Values estimated by a neural network for known or invented materials (not simulated directly):

Within ML-r2SCAN, SrCaLaYAl6O14 in P2_1/c is found to have a position of the strongest infrared absorption band of 735 1/cm.